* Rh₃CuGa₂NbTa₃ [No. 187]: ML-DFT (r2SCAN) interband ε2 (3 eV) 21